Surrogate-model predictions

compound, symmetry, case, theory, result
rutile germania, -, "vacancy-mediated In diffusion on the Ge sublattice, net charge -5", estimated r2SCAN meta-GGA, migration barrier 2.59 eV
α-quartz silica, No. 154, Zr substituting for Si complexed with Br substituting for O, surrogate HSE06 hybrid DFT, "binding energy (Br(O)⁻ + Zr(Si)⁰ -> (Br(O)-Zr(Si))⁻, isolated defects minus complex) 0.86 eV"